Estimates, from a fitted model

# ML-estimated band-gap energy [eV]
As1.8Tl0.2Se3: 1.57
Cu7.97Ag0.03SiS6: 1.87
HgKSbO3: 2.78
Ti0.98In0.02O2: 3.24
Al0.38In0.62P: 2.24
Sn0.927Ge0.103Te: 0.26
YbAg6B3O9: 2.46
Gd0.6Y0.4NbO4 [C2/c]: 4.75
Zn2Ag3SbS6: 2.12
Sm2P3N7: 3.81
Tl8Bi21As19Pb4S68: 1.25
Cd0.97Zn0.03Te: 1.52
KSbTe3: 0.82
NaAgS2: 1.68
Ba4Ti3Se10: 0.24
Nb2Ca4O9: 4.19